formula & symmetry & functional & remark & highest optical phonon frequency at Γ [cm-1] \\
\hline
Mg2BeO3 & Pnma & ML-r2SCAN & without LO-TO splitting & 858 \\
Zr$_2$SnO$_6$ & P6$_3$mc & ML-r2SCAN & without LO-TO splitting & 730 \\
Na$_8$U$_7$PaO$_{24}$ & P1 & ML-r²SCAN+U & without LO-TO splitting & 774 \\
CaPtGa$_2$O$_5$ & Pnma & ML-r2SCAN & without LO-TO splitting & 745 \\
Cd3ZnSe4 & P-43m & ML-r2SCAN & without LO-TO splitting & 201 \\
Ta$_2$GaC & P6$_3$/mmc & ML-r2SCAN & without LO-TO splitting & 654 \\
Bi$_2$ZnSnO$_8$ & C2/c & ML-r2SCAN & without LO-TO splitting & 681 \\
Mg3BiAs & Pm-3m & ML-r²SCANh & without LO-TO splitting & 267 \\
Cs$_3$SbSe$_4$ & I$\bar{4}$3m & ML-HSEsol & without LO-TO splitting & 255 \\
LiPoO$_2$Br & P2$_1$/m & ML-r2SCAN & without LO-TO splitting & 643 \\
BaClF & Pnma & ML-r2SCAN & without LO-TO splitting & 275 \\
LaVO$_3$ & Pnma & ML-r²SCAN+U & without LO-TO splitting & 681 \\
Ga(SO$_4$)F & C2/c & ML-r2SCAN & without LO-TO splitting & 1223 \\
Tl$_2$CS$_3$ & P$\bar{1}$ & ML-r²SCAN+rVV10 & without LO-TO splitting & 912 \\
BaCu$_3$Ti$_4$O$_{12}$ & Im$\bar{3}$ & ML-r2SCAN & without LO-TO splitting & 709 \\
BaSrBi2O6 & P21 & ML-r2SCAN & without LO-TO splitting & 563 \\